Estimated by a model fitted to DFT

estimated r2SCAN+rVV10 run on Fm-3m ScSe(100) on P63mc ZnO(11-20) (remark: this method failed a lab check: work of separation) finished: separation work = 1.89 J/m^2